Predictions of a model fitted to DFT for known or invented materials (not first-principles results):

Formula, Symmetry, System, Theory, Remark, Result
(111) AlCsF4H2NaRb surface, P42/mmc, -, ML-r2SCAN+rVV10, -, specific surface energy 0.54 J/m^2
(11-20) CGe3V5 surface, P63/mcm, -, ML-DFT-r2SCAN, -, workfunction 4.68 eV
"AlP/In0.25Ga0.75P interface, pseudomorphic on GaAs(001)", -, -, ML-HSE06 + SOC, this method failed a lab check, Ec(In0.25Ga0.75P) - Ec(AlP) 0.55 eV
Al4Ca2PtSn2, I4/mmm, -, ML-DFT-r2SCAN, -, K0 64 GPa
CdCu2GeS2Se2, C2, -, ML-DFT-r2SCAN, -, G-modulus 27.1 GPa
Sb in hcp Co at 650 K, -, -, ML-DFT-r2SCAN, -, grain-boundary segregation free energy ΔG_seg -0.59 eV
Ag6Al3S4Se8Tl3, Pbcm, -, ML-r2SCAN+rVV10, -, G-modulus 13.7 GPa
LaZn4Si2, Cmmm, (041) surface, ML-DFT-r2SCAN, -, workfunction 3.87 eV